TlSrTeI (R3m) by ML-r2SCAN+rVV10 => electron effective mass 0.7 electron masses